Machine-learning estimates, not calculations

| formula | symmetry | case | method | migration barrier [eV] |
|---|---|---|---|---|
| BeO | P63mc | interstitial Ga atoms, q = -1, wurtzite | estimated HSE06 | 1.04 |
| Al2O3 | R-3c | vacancy-mediated P_O (V_O partner) carrying total charge +3, corundum | ML-predicted HSE06 | 2.43 |